| crystal | space group | case | theory | remark | result |
|---|---|---|---|---|---|
| amorphous Si86Mg14 oxide | - | - | ML-r²SCAN | a learned potential made the glass | formation energy -2.90 eV atom⁻¹ |
| Ru | Im-3m | dilute Au solute | ML-r²SCAN | - | solution energy E<sub>sol</sub> (elemental solute reference) 1.29 eV |
| K2SnSi3O9 | P63/m | Ga on Sn's site | ML-DD-RSH-CAM | further charges may be stable | (+/0) thermodynamic transition level above the valence band edge 1.76 eV |
| Mg1 Nd1 Si2 | No. 141 | - | ML-r2SCAN, quasi-harmonic to first order | - | r²SCAN orientation-averaged coefficient of linear thermal expansion at 300 K 12.2 ppm/°C |
| amorphous Ag<sub>10</sub>Se<sub>82</sub>Te<sub>8</sub> | - | - | ML-r2SCAN+rVV10 | a learned potential made the glass | formation energy 0.09 eV atom⁻¹ |
| Cu1 Sc1 Si1(210) slab | No. 62 | - | ML-RPBE | - | adsorption energy of atomic hydrogen at the GGA-RPBE level -0.46 eV |
| BaAu3Ga3 | Pmmn | - | ML-r²SCAN | - | shear elastic modulus 22.7 GPa |
| I1 O2 Se1 Tl1 | No. 59 | - | ML-r2SCAN+rVV10 | - | predicted electronic band gap 1.63 eV |
| Rb<sub>2</sub>CaH<sub>4</sub>(001) (I4/mmm)/Cu<sub>2</sub>O(111) (Pn-3m) heterostructure | - | - | ML-r2SCAN+rVV10 with HSE06 band edges | - | valence-band offset (Rb<sub>2</sub>CaH<sub>4</sub> minus Cu<sub>2</sub>O) -1.83 eV |
| CaIn<sub>2</sub>P<sub>2</sub>(0001) (P6<sub>3</sub>/mmc) covered by MoO<sub>2</sub>(100) (P4<sub>2</sub>/mnm) | - | - | ML-r2SCAN+rVV10 with HSE06 band edges | this method failed a lab check | Schottky barrier to the conduction band 1.12 eV |
| C1 Fe1 O4 Tl1 | No. 57 | - | ML-r2SCAN+U+rVV10 | - | shear elastic modulus 25.5 GPa |
| Fe2 Ni1 Zn4 | No. 65 | - | ML-r²SCAN | - | shear elastic modulus 56 GPa |